1. Cs2LaYSe4 (P2/m): ML-r2SCAN+rVV10 C33 64 GPa